Approximate values from a learned model for possibly hypothetical materials (not first-principles results)

Formula, Space group, Theory, Result
C18H10FeCa6Pd, Pnnm, ML-r²SCAN+rVV10 shifted to the HSE06 gap, RI (long-wavelength limit) 2.15
Ba4As2Au6S3O, Cc, ML-DFT-HSE06, predicted band gap with SOC 1.44 eV
Eu2Ac3N4, C2/m, ML-DFT-r2SCAN, Debye temperature 255 K
CsLu(CO3)2, R-3, ML-r²SCAN shifted to the HSE06 gap, real part of the refractive index at 589 nm with the electric field perpendicular to c 1.68